Approximate values from a learned model for real and hypothetical materials (not first-principles results).

ML-r2SCAN+rVV10 predicts that SnO2-WO3-ZnO-Al2O3 glass (18.1 mol% WO3, 12.8 mol% ZnO and 6.4 mol% Al2O3, balance SnO2) (remark: a learned potential made the glass) has a tensile modulus of 109 GPa.
ML-r2SCAN gives non-crystalline Fe66P34 (remark: a learned potential made the glass; the modulus is about 15% above a fully relaxed glass's) a tensile modulus of 156 GPa.
ML-r2SCAN+rVV10 gives SnO2-Ga2O3-Sc2O3 glass (25.2 mol% Ga2O3 and 14.7 mol% Sc2O3, balance SnO2) (remark: a learned potential made the glass) a tensile modulus of 130 GPa.
ML-r2SCAN+rVV10 gives amorphous Hf38Mg34Al28 oxide (remark: a learned potential made the glass) a tensile modulus of 143 GPa.
ML-r2SCAN+rVV10 predicts that SnO2-Al2O3-SiO2-Ga2O3 glass (15.5 mol% SiO2, 12.5 mol% Al2O3 and 6.5 mol% Ga2O3, balance SnO2) (remark: a learned potential made the glass) has a tensile modulus of 125 GPa.
ML-r2SCAN+rVV10 predicts that W56H29N15 glass (2.247 g/cm3) (remark: a learned potential made the glass) has a tensile modulus of 238 GPa.
ML-r2SCAN predicts that non-crystalline Fe58Co23Zr19 (remark: a learned potential made the glass; the modulus is about 15% above a fully relaxed glass's) has a tensile modulus of 128 GPa.
ML-r2SCAN+rVV10 predicts that Pb0.69B0.28Nb0.03O0.24N0.63 glass (remark: a learned potential made the glass) has a tensile modulus of 38.1 GPa.
ML-r2SCAN+rVV10 gives amorphous Hf65As19Ta11La5 oxide (remark: a learned potential made the glass) a tensile modulus of 116 GPa.
ML-r2SCAN gives amorphous Al63Ni16Ge21 (remark: a learned potential made the glass; the modulus is about 15% above a fully relaxed glass's) a tensile modulus of 98 GPa.
ML-r2SCAN+rVV10 predicts that Al0.54Y0.46O0.69N0.54 glass (remark: a learned potential made the glass) has a tensile modulus of 135 GPa.
ML-r2SCAN+rVV10 predicts that Si0.38C0.5N0.12 glass (2.042 g/cm3) (remark: a learned potential made the glass) has a tensile modulus of 139 GPa.
ML-r2SCAN+rVV10 gives amorphous Hf52La38Mg10 oxide (remark: a learned potential made the glass) a tensile modulus of 111 GPa.
ML-r2SCAN gives amorphous Mo65W35 (remark: a learned potential made the glass; the modulus is about 15% above a fully relaxed glass's) a tensile modulus of 191 GPa.
ML-r2SCAN+rVV10 gives La2O3-SiO2-Ta2O5 glass (33.3 mol% La2O3 and 11.6 mol% Ta2O5, balance SiO2) (remark: a learned potential made the glass) a tensile modulus of 78 GPa.
ML-r2SCAN+rVV10 gives Al2O3-SiO2-HfO2-CaO glass (27.3 mol% SiO2, 13.6 mol% HfO2 and 7.6 mol% CaO, balance Al2O3) (remark: a learned potential made the glass) a tensile modulus of 129 GPa.
ML-r2SCAN+rVV10 gives amorphous As28Nb32Se40 (remark: a learned potential made the glass) a tensile modulus of 49.4 GPa.
ML-r2SCAN+rVV10 predicts that Te70Ge18Se12 glass (remark: a learned potential made the glass) has a tensile modulus of 18.5 GPa.
ML-r2SCAN+rVV10 gives Se73As11Ga10In6 glass (remark: a learned potential made the glass) a tensile modulus of 19.0 GPa.
ML-r2SCAN+rVV10 predicts that amorphous Zn41Ge30Si29 oxide (remark: a learned potential made the glass) has a tensile modulus of 70 GPa.
ML-r2SCAN+rVV10 gives Al0.62Hf0.29Si0.09O0.73N0.64 glass (remark: a learned potential made the glass) a tensile modulus of 176 GPa.
ML-r2SCAN predicts that non-crystalline Al77B14Ta9 (remark: a learned potential made the glass; the modulus is about 15% above a fully relaxed glass's) has a tensile modulus of 113 GPa.
ML-r2SCAN+rVV10 gives Al0.74Ta0.13Si0.13O1.03N0.44 glass (remark: a learned potential made the glass) a tensile modulus of 167 GPa.
ML-r2SCAN gives amorphous Ni36Al57Si7 (remark: a learned potential made the glass; the modulus is about 15% above a fully relaxed glass's) a tensile modulus of 134 GPa.
ML-r2SCAN+rVV10 gives amorphous Ag47Sb5S48 (remark: a learned potential made the glass) a tensile modulus of 36.9 GPa.
ML-r2SCAN+rVV10 predicts that amorphous Ge40Lu30Mo30 oxide (remark: a learned potential made the glass) has a tensile modulus of 61 GPa.
ML-r2SCAN+rVV10 predicts that HfO2-SiO2-TiO2 glass (21 mol% SiO2 and 10 mol% TiO2, balance HfO2) (remark: a learned potential made the glass) has a tensile modulus of 124 GPa.
ML-r2SCAN predicts that amorphous Ni68Si9B23 (remark: a learned potential made the glass; the modulus is about 15% above a fully relaxed glass's) has a tensile modulus of 144 GPa.
ML-r2SCAN+rVV10 predicts that S54In34Ge12 glass (remark: a learned potential made the glass) has a tensile modulus of 40.1 GPa.
ML-r2SCAN+rVV10 gives Se46Ba38Sb16 glass (remark: a learned potential made the glass) a tensile modulus of 28.2 GPa.
ML-r2SCAN+rVV10 predicts that Sb45Te37As18 glass (remark: a learned potential made the glass) has a tensile modulus of 24.6 GPa.
ML-r2SCAN+rVV10 predicts that amorphous Si65Cu15Hf14In6 oxide (remark: a learned potential made the glass) has a tensile modulus of 72 GPa.